These calculated values have been blurred a little, so none is exact.

Note that the approximate HSE06 hybrid DFT binding energy (positive if they attract) (between neutral defects) for Al on Zr's site next to W on Hf's site in HfZrO4 (Pc, an ordered alloy) is 2.9 eV.
Here the binding energy (positive if they attract) (between neutral defects) for Al on Si's site next to a vacancy of O in alpha-quartz SiO2 (P3221) is given by approximate HSE06 hybrid DFT as 2.51 eV.
The approximate HSE06 hybrid DFT functional places the binding energy (positive if they attract) (between neutral defects) for the Ti-Sc pair (TiZr–ScZr) in monoclinic zirconium oxide (P21/c, no. 14) at 0.14 eV.
The approximate HSE06 hybrid DFT functional places the binding energy (positive if they attract) (between neutral defects) for N on O's site next to interstitial H in α-quartz GeO2 (P3121) at about 4.66 eV.
Estimated binding energy (positive if they attract) (between neutral defects) for the Sn-F pair (SnGa–FO) in monoclinic gallia (approximate HSE06 hybrid DFT): about -0.1 eV.
Within approximate HSE06 hybrid DFT, the binding energy (positive if they attract) (between neutral defects) for the Re-Cl pair (ReW–ClSe) in 2H-tungsten(IV) selenide (remark: the donor level of Re_W is probably too deep) comes to about 0.39 eV.
For the H-H pair (H_i–H_i) in zinc-blende aluminium arsenide, we find the approximate HSE06 hybrid DFT binding energy (positive if they attract) (between neutral defects) to be 3.0 eV.
When the Ti-N pair (TiZr–NO) in monoclinic zirconium oxide (P21/c, no. 14) is treated with approximate HSE06 hybrid DFT, the binding energy (positive if they attract) (between neutral defects) is 0.38 eV.
